# Machine-learning estimates for real and hypothetical materials (not simulated directly)

ML-r2SCAN+rVV10 run on two-layer SrSnF4 (remark: this method failed a lab check) finished: interlayer separation energy = 0.334 J/m2
ML-G0W0 with spin-orbit coupling run on LiTlCdS3 (space group P6_3/m) finished: estimated energy gap = 2.23 eV
ML-DFT (r2SCAN) run on Ni3Y (space group I4/mmm) finished: plasma frequency = 3.17 eV
ML-r2SCAN+rVV10 run on Y3ONSe2 (space group C2/m) finished: modulus of rigidity = 45.1 GPa
ML-DFT (r2SCAN) run on elemental silver (space group P6_3/mmc), dilute Ga dopant finished: solution energy referenced to the solute's elemental chemical potential = -0.06 eV
ML-HSE06 with spin–orbit coupling run on Ga0.5In0.5Sb/Ga0.5In0.5Sb interface, coherently strained to (001)-oriented InAs (remark: this method failed a lab check) finished: CBO (second layer relative to the first layer) = 0.00 eV
ML-hybrid DFT (HSE06) run on ScSnAsO6 (space group P-31c) finished: estimated energy gap = 4.77 eV
ML-r2SCAN+rVV10 run on Pd(001) on MgB2(10−11) (aluminium diboride structure) (remark: this method failed a lab check) finished: work of separation (WoS) = 4.00 J/m2
ML-DFT (r2SCAN) run on PrRh2SiIr(112) slab (space group Cmcm) finished: surface energy γ = 1.74 J/m2
ML-HSE06, on the structure from r2SCAN+U run on Zn2Al2O5 (space group C2/m) finished: ε_∞ = 3.21
ML-DFT (r2SCAN) run on Y3Al2Ge4(401) slab (space group C2/m) finished: E_vac − E_F = 3.92 eV
ML-r2SCAN, quasi-harmonic to first order run on UVAl2 (space group Cmcm) finished: direction-averaged linear expansion coefficient α_L(300 K) computed with the r2SCAN functional = 11.3 ppm/K
ML-DFT (r2SCAN) run on Na in Mo at 850 K finished: GB segregation free energy = -1.12 eV
ML-r2SCAN+rVV10 with HSE06 band edges run on C8H4F3Sr (space group P2_1/c), V_H (remark: further charges may be stable) finished: trap level E_t − E_v (-/0) = 3.98 eV
ML-DFT (r2SCAN) run on amorphous SiO2/HfO2 with an oxide layer of 75% Ta and 25% Ca (remark: a learned potential made the glass; this method failed a lab check; the HfO2 is largely crystalline) finished: threshold-voltage change (ΔV_TH) = -0.316 V
ML-r2SCAN+U run on disodium disilicate (space group Pbam), neutral V_O, O-rich conditions finished: formation energy E_f = 5.68 eV
ML-r2SCAN+U run on MgV2O4 (space group I41/a) finished: direction-averaged coefficient of linear thermal expansion (CLTE) at room temperature = 5.2 ppm/K
ML-DD-RSH-CAM run on LaMg3Bi3 (space group R-3), Li_Mg (remark: further charges may be stable) finished: trap level E_t − E_v (-/0) = 0.00 eV
ML-DFT (r2SCAN) run on a-LaTaOxNy (La:Ta = 63:37, O:N = 92:8) (remark: a learned potential made the glass) finished: zero-frequency dielectric constant = 22.9
ML-DFT (r2SCAN) run on Th4Pd3PtSe12 (space group Pc) (remark: without LO-TO splitting) finished: ω_max(Γ) = 249 cm-1
ML-r2SCAN+rVV10 run on amorphous Hf63Si24La7Ti6 oxide (remark: a learned potential made the glass) finished: per-atom formation energy = -3.52 eV per atom
ML-DFT (r2SCAN) run on TiPd4Zn3 (space group Im-3m), Ti and Pd on each other's sites, charge: 0 finished: close anti-site pair energy = 0.94 eV
ML-DFT (r2SCAN) run on SiAs4O12 (space group Cmmm), (021) surface finished: surface energy γ = 0.71 J/m2
ML-r2SCAN+rVV10 run on amorphous In54W17Zr17Al12 oxide (remark: a learned potential made the glass) finished: volumetric mass density = 6.33 g/cm^3